Estimates from a network trained on simulations for real and hypothetical materials

Ni4InSn3 (Pmmn, #59) by ML-r²SCAN → bulk over shear modulus 2.17
TaMnB3 (Cmcm, #63) by ML-r²SCAN → width of hyperbolic range 0.000 eV
BaLu2O4 (Fd-3m) by ML-r²SCAN → strongest infrared line's intensity 3514 km/mol
Sc6SiN2Te3 (R3m, #160) by ML-r2SCAN+rVV10 → transverse sound speed 3.42 km/s
CdW7 (P4/mmm, #123) by ML-r²SCAN → isochoric specific heat at 298 K 0.136 J/(g K)
barium dihydride (P4_2/mnm, #136) by ML-r²SCAN → electron polaron mass 0.80 m_e
MgCr2 (Fd-3m) by ML-r²SCAN → resistivity times mean free path 20.4 ×10⁻¹⁶ Ω m²
Rb2Ba(TeO3)2 (R-3m, #166) by ML-r²SCAN → volume 21.9 Å³ per atom
YV2SbO8 (Cmmm) by ML-r2SCAN+U → hole density of states mass 5.7 m_e
RhMnO4 (P4_12_12, #92) by ML-r²SCAN → interband ε2 (3 eV) 7.77
K5NbReBr5O5 (P1, #1) by ML-r2SCAN+rVV10 → electron density of states mass 11.6 m_e
VRhSb (F-43m) by ML-r²SCAN → cohesive energy 4.68 eV/atom